Surrogate-model predictions

Formula & Space group & System & Method & Remark & Result \\
\hline
wurtzite GaN & P63mc & Cl_N-Ti_Ga complex & ML-predicted HSE06 & shallow levels aren't counted & +2/0 ionization level above the VBM 2.99 eV \\
alpha-quartz SiO2 & P3221 & F_i interstitial beside S on the O site & ML-predicted HSE06 & shallow levels aren't counted & ε(+1/0) referenced to the valence band edge 2.8 eV \\